Estimated by a model fitted to DFT

| Crystal | Symmetry | System | Theory | Result |
|---|---|---|---|---|
| WSe2 | P63/mmc | La(i)^+3, bulk 2H | ML-r2SCAN | migration barrier 1.62 eV |
| ZrO2 | P42/nmc | interstitial As diffusion, tetragonal, charge -1 | ML-estimated r2SCAN | rate-limiting migration barrier 0.89 eV |
| ZrN | Fm-3m | Sn on the Zr site paired with a Zr vacancy, rock-salt | surrogate r2SCAN | migration barrier 3.48 eV |
| BAs | F-43m | interstitial Pt, q = +2, zinc-blende | ML-HSE06 | migration energy 1.79 eV |
| germanium | - | Fe_Ge–V_Ge complex with charge +1 | ML-estimated r2SCAN | migration energy 0.86 eV |
| zinc-blende AlAs | - | Co(i) in the +1 charge state | estimated r2SCAN | long-range migration barrier 0.58 eV |
| SiC | F-43m | Bi on the C site paired with a C vacancy in charge state -1, 3C | ML-r2SCAN | diffusion barrier 5.47 eV |
| CoSi2 | - | Co-site Cr with an adjacent Co vacancy, fluorite-type | ML-estimated r2SCAN | migration enthalpy 2.48 eV |
| MgO | Fm-3m | migration of interstitial sodium, rock-salt, charge +1 | ML-estimated r2SCAN | kinetic barrier to long-range diffusion 1.06 eV |
| GeO2 | P3121 | +1 state of mobile interstitial As, α-quartz | ML-predicted r2SCAN | migration barrier 0.91 eV |
| HfO2 | Pca21 | interstitial S, q = 0, polar orthorhombic | ML-predicted HSE06 | migration energy 0.99 eV |
| Rh | Fm-3m | Cr on the Rh site paired with a Rh vacancy, fcc | ML-estimated r2SCAN | migration enthalpy 1.71 eV |
| GaSb | - | interstitial P atom carrying total charge -1, zinc-blende | ML-HSE06 | rate-limiting migration barrier 0.76 eV |
| Y2O3 | Ia-3 | Cl migration by the interstitial mechanism, bixbyite, charge +1 | estimated r2SCAN | rate-limiting migration barrier 1.61 eV |
| bulk 2H-MoS2 | - | diffusing H interstitials [+1] | ML-predicted r2SCAN | migration barrier 0.55 eV |
| zinc-blende ZnSe | - | F_Se + V_Se complex carrying total charge +1 | surrogate HSE06 | activation energy for migration 2.33 eV |